Neither calculated nor measured, every value below is a machine-learned model's estimate of what the named method would find. Some random noise has been added.

When an interface between MoSi₂ and Ge (100) containing a substitutional S atom (remark: an idealized interface) is treated with estimated r2SCAN, the best-site segregation energy is -3.04 eV.
Next is the N-O pair (N_O–O_i) in rutile tin(IV) oxide, where estimated HSE06 puts the binding energy of the complex for neutral defects (positive if bound) at 1.62 eV.
The estimated r2SCAN+rVV10 functional places the relaxed work of separation (impurity left on the energetically preferred surface) for TiN (001) coated with Ni (001), with 6.2 atoms of Cl per square nanometre at the boundary (remark: this method has passed no lab check, and failed one on pairs that react) at about 0.88 J m-2.
The estimated r2SCAN+rVV10 functional places the interfacial work of separation for TiN (001) bonded to Ta-terminated Ta₂AlC (0001) with C at a coverage of 0.41 ML in between (remark: this method has passed no lab check, and failed one on pairs that react) at about 1.8 J m-2.
Question: For a pair made of a copper-on-silicon substitution and interstitial oxygen in zinc blende SiGe (F-43m, chemically ordered alloy), what is the binding energy (positive if they attract) (between neutral defects) in estimated HSE06? Answer: about 0.8 eV.
For the Sn (100)/AlF₃ (011̄2) stack with Cl at a dose of 3.1e14 cm^-2 between the layers (remark: not checked against measurements), the estimated r2SCAN work of separation after relaxation is 0.5 J m-2.
The work of separation (relaxed, with the impurity staying on whichever surface gives the lower energy) for Ir (111) in contact with RuB₂ (110) across an interface containing 6.1e14 B atoms per square centimetre (remark: this method has passed no lab check, and failed one on pairs that react), according to estimated r2SCAN+rVV10, is 3.7 J m-2.
Checked the estimated r2SCAN dopant segregation energy (best interface site relative to the semiconductor interior, negative if the interface is preferred) for Zr at an interstitial site in the interfacial region of Ca (fcc)/SiGe (100) (remark: an idealized interface) and got -1.50 eV.
Estimated binding energy (energy cost of separating the pair) for neutral defects for Zn in an interstitial position adjacent to Ga substituting for Si in zinc-blende Si0.5Ge0.5 (an ordered alloy) (estimated HSE06): 1.7 eV.
Going by estimated HSE06, the binding energy of the complex (isolated defects minus complex) for neutral defects for an Ag–Fe defect pair (Ag_Si–Fe_Si) in zinc-blende SiGe (an ordered alloy) should be about 0.21 eV.
